1. GdAlTeO6 [R-3m, rhombohedral]: ML-DD-r2SCANH with spin-orbit coupling estimated E_gap 6.9 eV
2. Pd9Cd3SnSe3S13 [R3, rhombohedral]: ML-HSE06 estimated E_gap 0.5 eV